Estimated by a model fitted to DFT

1. Pm-3m LiTl(100) on Imm2 Cu2SnTe3(010): surrogate r2SCAN+rVV10 ideal work of separation 1.1 J m-2
2. hexagonal Na3As(10-10)/trigonal ZrSe2(0001) interface: surrogate r2SCAN+rVV10 ideal work of separation 0.5 J m-2
3. Rh(001)/Si-terminated W5Si3-structured W5Si3(110) interface: surrogate r2SCAN+rVV10 (remark: this method has passed no lab check, and failed one on pairs that react) ideal work of separation 4.9 J m-2
4. orthorhombic SrGd2O4(100)/orthorhombic SrZnO2(001) interface: surrogate r2SCAN+rVV10 ideal work of separation 1.1 J m-2
5. trigonal Ti2O(01-11)/rhombohedral NiS(11-20) interface: surrogate r2SCAN+rVV10 ideal work of separation 2.9 J m-2
6. cubic SrPd2(100)/B20 PdGa(100) interface: surrogate r2SCAN+rVV10 ideal work of separation 2.4 J m-2
7. cubic MgAu(110)/D03 LaMg3(110) interface: surrogate r2SCAN+rVV10 ideal work of separation 1.9 J m-2
8. Fm-3m ZrN(100) on Pm-3m LaSn3(100): surrogate r2SCAN+rVV10 ideal work of separation 2 J m-2
9. tetragonal SrGa4(101)/tetragonal WSi2(101) interface: surrogate r2SCAN+rVV10 ideal work of separation 2.3 J m-2
10. P6422 TaSi2(0001) on P4/mmm TiAl(001): surrogate r2SCAN+rVV10 ideal work of separation 4.9 J m-2
11. Ti(0001)/Y-terminated aluminium diboride-structured YB2(0001) interface: surrogate r2SCAN+rVV10 (remark: this method has passed no lab check, and failed one on pairs that react) ideal work of separation 2.8 J m-2
12. Ru(0001)/B-terminated aluminium diboride-structured MgB2(10−14) interface: surrogate r2SCAN+rVV10 (remark: this method has passed no lab check, and failed one on pairs that react) ideal work of separation 3.7 J m-2
13. tetragonal CuAl2(110)/CsCl-type SmRh(111) interface: surrogate r2SCAN+rVV10 ideal work of separation 3.7 J m-2
14. Pnnm CuSe2(001) on I4/mmm Sr4As2O(001): surrogate r2SCAN+rVV10 (remark: this method failed a lab check: work of separation) ideal work of separation 1.3 J m-2
15. rhombohedral Sr2NI(0001)/trigonal CaCd2Sb2(0001) interface: surrogate r2SCAN+rVV10 ideal work of separation 0.2 J m-2
16. cubic PbTe(100)/tetragonal ScVO4(110) interface: surrogate r2SCAN+rVV10 ideal work of separation 0.4 J m-2
17. α-Th(111)/γ-AgI(111)A interface: surrogate r2SCAN+rVV10 (remark: this method failed a lab check: work of separation) ideal work of separation 1.4 J m-2
18. CsCl-type YbPd(111)/orthorhombic Ni3B(001) interface: surrogate r2SCAN+rVV10 ideal work of separation 3.4 J m-2
19. cubic LaPb3(110)/orthorhombic K2PtS2(001) interface: surrogate r2SCAN+rVV10 (remark: this method failed a lab check: work of separation) ideal work of separation 0.6 J m-2
20. orthorhombic PtF4(100)/β-TeO3(0001) interface: surrogate r2SCAN+rVV10 ideal work of separation 1.1 J m-2
21. cubic LaZn(110)/cubic ZrRu(100) interface: surrogate r2SCAN+rVV10 ideal work of separation 4 J m-2
22. Pt(111) on AlPO4(10−12) (berlinite structure): surrogate r2SCAN+rVV10 (remark: this method failed a lab check: a work of adhesion's change between two substrates) ideal work of separation 0.7 J m-2
23. Cmc21 Sr2Nb2O7(010) on R-3m KTbS2(10-14): surrogate r2SCAN+rVV10 ideal work of separation 0.7 J m-2
24. tetragonal TiSb2(101)/orthorhombic Ag2SiO3(001) interface: surrogate r2SCAN+rVV10 (remark: this method failed a lab check: work of separation) ideal work of separation 2 J m-2
25. cubic Yb(100)/hexagonal Ru(10-10) interface: surrogate r2SCAN+rVV10 ideal work of separation 3.1 J m-2
26. P42/mnm CrO2(100) on P3121 Te(10-10): surrogate r2SCAN+rVV10 (remark: this method failed a lab check: work of separation) ideal work of separation 0.6 J m-2
27. Cu(111)/In2O3(11−20) (corundum type) interface: surrogate r2SCAN+rVV10 (remark: this method failed a lab check: a work of adhesion's change between two substrates) ideal work of separation 1.5 J m-2
28. P-3m1 Ni2In3(10-10) on F-43m AlSb(111)B: surrogate r2SCAN+rVV10 (remark: this method failed a lab check: work of separation) ideal work of separation 1.8 J m-2
29. tetragonal InGaSb2(100) [zincblende (110)]/hexagonal CrSi2(10-10) interface: surrogate r2SCAN+rVV10 ideal work of separation 1.9 J m-2
30. Na(110) on Ta-ended TaN(0001) (tungsten carbide structure): surrogate r2SCAN+rVV10 (remark: this method has passed no lab check, and failed one on pairs that react) ideal work of separation 1.8 J m-2
31. Pm-3m Cu3Au(111) on R-3m SmSI(0001): surrogate r2SCAN+rVV10 (remark: this method failed a lab check: work of separation) ideal work of separation 0.5 J m-2
32. α-Ta(110)/rhombohedral AlF3(11-20) interface: surrogate r2SCAN+rVV10 (remark: this method failed a lab check: work of separation) ideal work of separation 0.8 J m-2